Task: estimate the ML-r2SCAN+rVV10 result for hexagonal Re(0001) grown on tetragonal BaMoO4(001) (remark: this method failed a lab check).
Answer: W_sep 1.2 J/m²